crystal & space group & case & theory & heat-capacity-weighted phonon–phonon linewidth in per cent of frequency \\
\hline
Cu2GeO3 & No. 59 & at T = 300 K & ML-r2SCAN & 3.1 \\
Ca2SnO2Te2 & P1 & at 300 K & ML-r2SCAN & 3.4 \\
Na2MgTiTe4 & I-4 & at 300 K & ML-r2SCAN & 5.3 \\
Rh2Fr3Br9 & No. 167 & at T = 300 K & ML-r²SCAN+rVV10 & 3.5 \\